Surrogate-model predictions for real and hypothetical materials (not calculations):

ML-r2SCAN+rVV10 run on bilayer of ZrPCl (remark: this method failed a lab check) finished: work of separation = 0.24 J/m²
ML-r2SCAN+rVV10 run on bilayer of ThNI (remark: this method failed a lab check) finished: work of separation = 0.28 J/m²
ML-r2SCAN+rVV10 run on bilayer of CaHBr (remark: this method failed a lab check) finished: work of separation = 0.28 J/m²
ML-r2SCAN+rVV10 run on bilayer of PbBi₂Se₄ (remark: this method failed a lab check) finished: work of separation = 0.29 J/m²
ML-r2SCAN+rVV10 run on La₂GeCl₂ homobilayer (parent space group 166) (remark: this method failed a lab check) finished: work of separation = 0.23 J/m²
ML-r2SCAN+rVV10 run on bilayer YBr3 (remark: this method failed a lab check) finished: work of separation = 0.16 J/m²
ML-r2SCAN+rVV10 run on bilayer of TiSe₂ (remark: this method failed a lab check) finished: work of separation = 0.33 J/m²
ML-r2SCAN+rVV10 run on CaBr₂ homobilayer (parent space group 166) (remark: this method failed a lab check) finished: work of separation = 0.17 J/m²
ML-r2SCAN+rVV10 run on bilayer MgVS4 (remark: this method failed a lab check) finished: work of separation = 0.33 J/m²
ML-r2SCAN+rVV10 run on bilayer of SiV₂S₆ (remark: this method failed a lab check) finished: work of separation = 0.31 J/m²
ML-r2SCAN+rVV10 run on bilayer of ZrTeS (remark: this method failed a lab check) finished: work of separation = 0.28 J/m²
ML-r2SCAN+rVV10 run on bilayer of PbSe (remark: this method failed a lab check) finished: work of separation = 0.36 J/m²
ML-r2SCAN+rVV10 run on bilayer of SnPr₂Se₄ (remark: this method failed a lab check) finished: work of separation = 0.33 J/m²
ML-r2SCAN+rVV10 run on bilayer HfNBr (remark: this method failed a lab check) finished: work of separation = 0.25 J/m²
ML-r2SCAN+rVV10 run on bilayer of Nb₂I₃ (remark: this method failed a lab check) finished: work of separation = 0.25 J/m²
ML-r2SCAN+rVV10 run on bilayer of LaI₂ (remark: this method failed a lab check) finished: work of separation = 0.21 J/m²
ML-r2SCAN+rVV10 run on bilayer of TaMn₂S₃ (remark: this method failed a lab check) finished: work of separation = 0.34 J/m²
ML-r2SCAN+rVV10 run on bilayer of TiTeSe₄ (remark: this method failed a lab check) finished: work of separation = 0.29 J/m²
ML-r2SCAN+rVV10 run on bilayer V2PS2 (remark: this method failed a lab check) finished: work of separation = 0.38 J/m²
ML-r2SCAN+rVV10 run on bilayer of CrC₂N₂S₂ (remark: this method failed a lab check) finished: work of separation = 0.22 J/m²
ML-r2SCAN+rVV10 run on bilayer of TaOsS₄ (remark: this method failed a lab check) finished: work of separation = 0.36 J/m²
ML-r2SCAN+rVV10 run on bilayer InGaS3 (remark: this method failed a lab check) finished: work of separation = 0.26 J/m²
ML-r2SCAN+rVV10 run on bilayer of LuSbS₄ (remark: this method failed a lab check) finished: work of separation = 0.26 J/m²